Approximate values from a learned model for materials that may not exist (not simulated directly):

Calculations on rhombohedral BaSnAu2 (R-3m, rhombohedral) with ML-r2SCAN yield a reflectivity for light of wavelength 450 nm of 40 %. Calculations on tetragonal AlCo5Ga2 (I4/mmm, tetragonal) with ML-r2SCAN yield a reflectivity for light of wavelength 450 nm of 46 %. Calculations on Ca4Mg4Sc4Ir3Au (P21/m) with ML-r2SCAN yield a reflectivity for light of wavelength 450 nm of 47 %. With ML-r2SCAN+rVV10, we obtain for monoclinic Si6SbSe3S2 (C2/m, monoclinic) a reflectivity for light of wavelength 450 nm of 36 %. Calculations on TaAl3Pt2 (Cmmm) with ML-r2SCAN yield a reflectivity for light of wavelength 450 nm of 49 %. Calculations on cubic CaPt7 (Fm-3m, cubic) with ML-r2SCAN yield a reflectivity for light of wavelength 450 nm of 59 %. With ML-r2SCAN, we obtain for Mn3GaOs3Rh (Pnnm) a reflectivity for light of wavelength 450 nm of 59 %. With ML-r2SCAN, we obtain for tetragonal Y4Co2IrCu (P4/mmm, tetragonal) a reflectivity for light of wavelength 450 nm of 44 %. With ML-r2SCAN+rVV10, we obtain for trigonal Ba2LaTe3 (P-3m1, trigonal) a reflectivity for light of wavelength 450 nm of 21 %. Calculations on orthorhombic BaLaPd3 (Cmcm, orthorhombic) with ML-r2SCAN yield a reflectivity for light of wavelength 450 nm of 44 %. Calculations on tetragonal CrGeOs6 (P4/mmm, tetragonal) with ML-r2SCAN yield a reflectivity for light of wavelength 450 nm of 62 %. Calculations on monoclinic Ca8PdCu2 (Cm, monoclinic) with ML-r2SCAN yield a reflectivity for light of wavelength 450 nm of 55 %. Calculations on cubic BaSrCaTaO6 (F-43m, cubic) with ML-r2SCAN yield a reflectivity for light of wavelength 450 nm of 8 %. With ML-r2SCAN, we obtain for tetragonal LaAgGa6 (P4/mmm, tetragonal) a reflectivity for light of wavelength 450 nm of 62 %. With ML-r2SCAN, we obtain for orthorhombic Hf2YTe (Cmmm, orthorhombic) a reflectivity for light of wavelength 450 nm of 44 %. Calculations on SrSc3Ir2 (Pmc21) with ML-r2SCAN yield a reflectivity for light of wavelength 450 nm of 42 %. Calculations on cubic NbV3 (Fm-3m, cubic) with ML-r2SCAN yield a reflectivity for light of wavelength 450 nm of 54 %. With ML-r2SCAN, we obtain for MoZnIr (P21/m) a reflectivity for light of wavelength 450 nm of 60 %. Calculations on tetragonal Ni2ZnGa (P4/mmm, tetragonal) with ML-r2SCAN yield a reflectivity for light of wavelength 450 nm of 36 %. With ML-r2SCAN, we obtain for hexagonal MoAl (P-6m2, hexagonal) a reflectivity for light of wavelength 450 nm of 48 %. With ML-r2SCAN, we obtain for hexagonal CaNiGe (P-62m, hexagonal) a reflectivity for light of wavelength 450 nm of 44 %. With ML-r2SCAN+rVV10, we obtain for monoclinic Hf3BiTe (P21/m, monoclinic) a reflectivity for light of wavelength 450 nm of 44 %. Calculations on Pd4Ga (I4/m) with ML-r2SCAN yield a reflectivity for light of wavelength 450 nm of 56 %. Calculations on MoCo6Ge (P-6m2) with ML-r2SCAN yield a reflectivity for light of wavelength 450 nm of 64 %.